A fitted model's guesses for possibly hypothetical materials

We ran ML-HSE06 + SOC on the MgS/GaP₀.₃₇₅As₀.₆₂₅ interface grown on ZnS(110) and found that its estimated Eg(GaAs₀.₆₂₅P₀.₃₇₅) is 1.5 eV.

We ran ML-HSE06 + SOC on the Al₀.₉₃₇₅In₀.₀₆₂₅P/Al₀.₃₁₂₅In₀.₆₈₇₅As interface grown on In₀.₆₈₇₅Al₀.₃₁₂₅P(001) and found that its estimated Eg(In₀.₆₈₇₅Al₀.₃₁₂₅As) is 1.1 eV.